Estimated by a model fitted to DFT

At the ML-estimated r2SCAN+rVV10 level, ZrTe(10-10) [P-6m2] with a WSi2(110) [I4/mmm] overlayer shows a work of separation per unit area of 1.2 J/m².

According to ML-estimated r2SCAN+rVV10, I4/mmm Gd2BiO2(101) on Fm-3m Li2S(111) (remark: this method failed a lab check: work of separation) has a work of separation per unit area of 0.79 J/m².

According to ML-estimated r2SCAN+rVV10, P31c Si3N4(10-10) on Pnma GdGaO3(001) has a work of separation per unit area of 4.12 J/m².

At the ML-estimated r2SCAN+rVV10 level, CuAl2(101) [I4/mcm] with a Ni3S2(10-11) [R32] overlayer shows a work of separation per unit area of 1.86 J/m².

At the ML-estimated r2SCAN+rVV10 level, LiNbO3(11-20) [R3c] with a SrAg5(11-21) [P6/mmm] overlayer (remark: this method failed a lab check: work of separation) shows a work of separation per unit area of 1.07 J/m².

According to ML-estimated r2SCAN+rVV10, Ce(111) on top of B-terminated W2B(001) (CuAl2 type) (remark: this method has passed no lab check, and failed one on pairs that react) has an interface separation energy of 3.52 J/m².

At the ML-estimated r2SCAN+rVV10 level, RuP2(010) [Pnnm] with a TaN(11-20) [P-6m2] overlayer (remark: this method failed a lab check: work of separation) shows a work of separation per unit area of 3.69 J/m².

According to ML-estimated r2SCAN+rVV10, Cu3Al(021) [Pmmn] with a Co2MnGe(111) [Fm-3m] overlayer has a work of separation per unit area of 3.79 J/m².